Approximate values from a learned model for materials that may not exist (not simulated directly)

Within ML-r2SCAN, In4S3 (C2/m) is found to have a bulk modulus of 28.1 GPa.
Within ML-r2SCAN+U+rVV10, CePd₃C₂N₄ (P1, No. 1) is found to have an estimated band gap of 0.00 eV.
LiMnI$_{3}$ (C2/m) was studied in ML-r2SCAN+U+rVV10, where its formation energy equals -1.04 eV/atom.
Within ML-r2SCAN, Ti$_{3}$Ga in contact with GaAs(110) is found to have an interface energy of 0.28 J/m².
Within ML-LDA, the SnC$_{2}$Sb$_{3}$(01-12) surface (P3m1) is found to have a surface energy of 0.68 J/m2.
Within ML-PBEsol, the MgAl$_{3}$(0001) surface (P6$_{3}$/mmc) is found to have a surface energy of 0.82 J/m2.
Within ML-r2SCAN, Co$_{20}$Fe$_{69}$P$_{6}$Si$_{5}$ glass (remark: a learned potential made the glass; the modulus is about 15% above a fully relaxed glass's) is found to have a Young's modulus of 152 GPa.
the interface of Al$_{0.0625}$Ga$_{0.9375}$N with In$_{0.0625}$Al$_{0.9375}$N, coherently strained to (0001)-oriented AlN was studied in ML-HSE06 + SOC (remark: this method failed a lab check), where its hole barrier from the first layer into the second equals 0.68 eV.
tetragonal RuO$_{2}$(110) on a hexagonal Ti(0001) substrate, fit 3 was studied in ML-r2SCAN+rVV10 (remark: this method failed a lab check), where its work of separation equals 6.58 J/m².
the rock salt-type NaCl(110)–Sb(0001) interface was studied in ML-r2SCAN+rVV10 with HSE06 band edges, where its electron barrier equals 3.39 eV.
Ca$_{3}$TiCd$_{3}$O$_{8}$ (P-1) was studied in ML-r2SCAN+U, where its formation energy equals -2.50 eV/atom.
Within ML-r2SCAN, the BaPtGe(010) surface (Cm) is found to have a work function of 3.01 eV.